Surrogate-model predictions

Within surrogate r²SCAN+rVV10, an YB₂(101̄0) [P6/mmm]/MgMoO₄(110) [C2/m] stack (remark: this method failed a lab check: work of separation) is found to have a work of separation of 2.1 J/m².
a BeF₂(101̄0) [P3₁21]/TeO₂(100) [P4₁2₁2] stack was studied in surrogate r²SCAN+rVV10, where its work of separation equals 0.7 J/m².